Output of a DFT surrogate for materials that may not exist:

1. non-crystalline BSiAlO$_{x}$ (B:Si:Al = 51:29:20): ML-r2SCAN with HSE06's shift (remark: a learned potential made the glass; this method failed a lab check) estimated optical band gap E$_{g}$ from the Tauc plot 7.4 eV
2. non-crystalline In–Ge–Se (7 at.% In, 8 at.% Ge and 85 at.% Se): ML-r2SCAN with HSE06's shift (remark: a learned potential made the glass; this method failed a lab check) estimated optical band gap E$_{g}$ from the Tauc plot 1.4 eV
3. non-crystalline InZnMgWO$_{x}$ (In:Zn:Mg:W = 60:21:13:6): ML-r2SCAN with HSE06's shift (remark: a learned potential made the glass; this method failed a lab check) estimated optical band gap E$_{g}$ from the Tauc plot 2.6 eV
4. non-crystalline SiCaPO$_{x}$ (Si:Ca:P = 61:32:7): ML-r2SCAN with HSE06's shift (remark: a learned potential made the glass; this method failed a lab check) estimated optical band gap E$_{g}$ from the Tauc plot 6.7 eV
5. non-crystalline HfBaSrSiO$_{x}$ (Hf:Ba:Sr:Si = 61:24:8:7): ML-r2SCAN with HSE06's shift (remark: a learned potential made the glass; this method failed a lab check) estimated optical band gap E$_{g}$ from the Tauc plot 5.5 eV
6. non-crystalline zinc zirconium silicon oxide (Zr/(Zn+Zr+Si) = 0.09, Si/(Zn+Zr+Si) = 0.09): ML-r2SCAN with HSE06's shift (remark: a learned potential made the glass; this method failed a lab check) estimated optical band gap E$_{g}$ from the Tauc plot 2.9 eV
7. amorphous Y69Sr18La13 oxide: ML-r2SCAN with HSE06's shift (remark: a learned potential made the glass; this method failed a lab check) estimated optical band gap E$_{g}$ from the Tauc plot 5.0 eV
8. non-crystalline SiTiHfWO$_{x}$ (Si:Ti:Hf:W = 33:25:24:18): ML-r2SCAN with HSE06's shift (remark: a learned potential made the glass; this method failed a lab check) estimated optical band gap E$_{g}$ from the Tauc plot 4.3 eV